Approximate values from a learned model (not simulated directly)

formula; theory; remark; formation energy E_f [eV atom⁻¹]
amorphous Fe₀.₆₉Si₀.₁₈Zr₀.₁₃; ML-DFT (r2SCAN); a learned potential made the glass; -0.12
amorphous Sc₀.₄Zr₀.₃₆Hf₀.₂₄O₁.₈; ML-r2SCAN+rVV10; a learned potential made the glass; -3.74
amorphous Se₀.₅₂Mo₀.₄Te₀.₀₈; ML-r2SCAN+rVV10; a learned potential made the glass; -0.43
amorphous Ti₀.₆Si₀.₄Ox; ML-r2SCAN+rVV10; a learned potential made the glass; -3.13
amorphous Co₀.₇₇B₀.₁Zr₀.₀₇P₀.₀₆; ML-DFT (r2SCAN); a learned potential made the glass; -0.06
amorphous Al₀.₇₉La₀.₁₇Hf₀.₀₄Ox; ML-r2SCAN+rVV10; a learned potential made the glass; -3.36
amorphous In₀.₅₇Ge₀.₂₁Al₀.₁₆Sn₀.₀₆O₁.₆₄; ML-r2SCAN+rVV10; a learned potential made the glass; -1.99
amorphous B₀.₉₁Si₀.₀₉Ox; ML-r2SCAN+rVV10; a learned potential made the glass; -2.59